Machine-learning estimates, not calculations

film of NiAs(10-10) on MgO(100)
functional: ML-predicted r2SCAN+rVV10
remark: this method failed a lab check: work of separation
work of separation: 0.5 J/m2

film of IrO₂(110) on CaCN₂(01-12)
functional: ML-predicted r2SCAN+rVV10
remark: this method failed a lab check: work of separation
work of separation: 1.4 J/m2

Fm-3m Co(110) on Fd-3m C(111)
functional: ML-predicted r2SCAN+rVV10
remark: this method failed a lab check: work of separation
work of separation: 4.2 J/m2

Fm-3m PrN(100) on Fm-3m NaH(100)
functional: ML-predicted r2SCAN+rVV10
work of separation: 0.4 J/m2

film of ScB₂(0001) on Ag(111)
functional: ML-predicted r2SCAN+rVV10
work of separation: 2.9 J/m2

film of Ag(111) on Y₃TaO₇(100)
functional: ML-predicted r2SCAN+rVV10
remark: this method failed a lab check: work of separation
work of separation: 0.7 J/m2

film of BaNb₄O₆(001) on NbB₂(10-11)
functional: ML-predicted r2SCAN+rVV10
work of separation: 1.5 J/m2

film of α-W(110) on TbZn(100)
functional: ML-predicted r2SCAN+rVV10
work of separation: 3.7 J/m2